Estimates, from a fitted model

Table. ML-estimated band gap [eV].
CsK0.25Ag0.75Cl2: 4.1
La4N2Se2.7S0.3: 1.9
Zn0.19Mn0.81WO4: 2.8
orthorhombic Li5CaO4 (space group Pbca): 6.4
CuAl0.55Ga0.45Te2 (space group I-42d): 1.6
Ag0.2Cu1.8CdSnS4: 1.4
Pb0.5Sr0.5O: 2.6
Ga2Ge6Bi4Te15: 0.38
Ba0.94Sr0.06Se3: 1.6
LaNaTe2: 2.3
K2Cu2SnSe4: 1.4
Cd0.91Ag0.09S (space group Fm-3m): 2.2
ScS2Br2: 2.3
Ba2.82Ca0.18GeO5 (space group I4/mcm): 4.6
orthorhombic ordered MgSb0.5P1.5 (space group Cmc21): 1.7
Te0.02MoSe1.98: 1.4
Na2ZnGe2Te6: 1.1
LuEuAgSe3: 1.8
cubic Cs2SeCl4I2 (space group Fm-3m): 2.0
Rb5LiGe3As3P3: 1.4
triclinic SiTl2S3 (space group P-1): 2.3
Y2TaOsO6: 1.2
Sr2Zn0.1Ni0.9TeO6: 3.9
Mg0.6Sn0.4O: 2.7